ML estimates for materials that may not exist (not first-principles results):

We ran ML-r2SCAN shifted to the HSE06 gap on Li2SrPuF8 (space group I-4m2) and found that its direct optical absorption coefficient α at λ = 589 nm is 0 per μm.
When Na9LaAu4S12 (space group C2) is calculated with ML-r2SCAN shifted to the HSE06 gap, the direct optical absorption coefficient α at λ = 589 nm is 0 per μm.
We ran ML-r2SCAN shifted to the HSE06 gap + spin-orbit coupling on K2AcScSe4 (space group P2/m) and found that its direct optical absorption coefficient α at λ = 589 nm is 0 per μm.
When C10H10Mn3N4O12 (space group P4/nmm) is calculated with ML-r2SCAN+rVV10 shifted to the HSE06 gap, the direct optical absorption coefficient α at λ = 589 nm is 0 per μm.